crystal & symmetry & theory & birefringence at 589 nm \\
\hline
(C$_{10}$H$_{10}$N$_{2}$I)(PF$_{6}$) & C2/m, #12 & ML-r2SCAN+rVV10 shifted to the HSE06 gap & 0.35 \\
B2 Ni1 S5 Sr1 & P1, #1 & ML-r2SCAN+U shifted to the HSE06 gap & 0.68 \\
ordered Cd$_{0.5}$Hg$_{0.5}$Te & I$\bar{4}$2d, #122 & ML-r2SCAN+rVV10 shifted to the HSE06 gap & 0.029 \\
B3RuH7 & Fmm2 & ML-r2SCAN shifted to the HSE06 gap & 0.224 \\
Cl6 Na2 Pu1 & P$\bar{1}$, #2 & ML-r2SCAN+rVV10 shifted to the HSE06 gap & 0.086 \\
C2 Cu1 Li1 N2 & Aem2, #39 & ML-r2SCAN shifted to the HSE06 gap & 0.49 \\
AcSeI & Pmmn & ML-r2SCAN+rVV10 shifted to the HSE06 gap & 0.119 \\
C2H15MgNO11S & P-1 & ML-r2SCAN+rVV10 shifted to the HSE06 gap & 0.048 \\
Cu3 K2 P2 Rb1 & R$\bar{3}$m, #166 & ML-r2SCAN+rVV10 shifted to the HSE06 gap & 0.46 \\
Mo1 O12 P3 Ti1 & R3c, #161 & ML-r2SCAN+U shifted to the HSE06 gap & 0.062 \\
Bi3SbS6 & P21/m & ML-r2SCAN shifted to the HSE06 gap + SOC & 0.65 \\
As2 In1 K1 O7 & P$\bar{1}$, #2 & ML-r2SCAN shifted to the HSE06 gap & 0.0215 \\
Cs2 Ga1 P2 Rb1 & C2/c, #15 & ML-r2SCAN+rVV10 shifted to the HSE06 gap & 0.52 \\
Sc2 Se4 Sr1 & P2/m, #10 & ML-r2SCAN+rVV10 shifted to the HSE06 gap & 0.32 \\
K1 O3 S1 & C2/c, #15 & ML-r2SCAN shifted to the HSE06 gap & 0.054 \\
Ag1 Cd1 Cl4 K1 & P2$_{1}$/m, #11 & ML-r2SCAN+rVV10 shifted to the HSE06 gap & 0.048 \\
Cr1 F5 Rb1 & C2/m, #12 & ML-r2SCAN+U shifted to the HSE06 gap & 0.093 \\
F6 Pb1 U1 & Fm$\bar{3}$m, #225 & ML-r2SCAN+U+rVV10 shifted to the HSE06 gap & 0.0071 \\
Ge22 H12 S2 & P1, #1 & ML-r2SCAN+rVV10 shifted to the HSE06 gap & 0.44 \\
Br1 Cl2 O1 V1 & P2/c, #13 & ML-r2SCAN+rVV10 shifted to the HSE06 gap & 0.65 \\
Ag1 Cs2 Nb1 Se4 & Fddd, #70 & an ML model of an independent-particle absorption spectrum (r2SCAN+rVV10, shifted to HSE06's gap) & 0.184 \\
Bi3 S6 Y1 & P2$_{1}$/m, #11 & ML-r2SCAN shifted to the HSE06 gap + SOC & 0.27 \\
SrV3O8 & C2/c & ML-r2SCAN+U shifted to the HSE06 gap & 0.111 \\
N7 P4 Rb1 & Pnma, #62 & ML-r2SCAN shifted to the HSE06 gap & 0.037 \\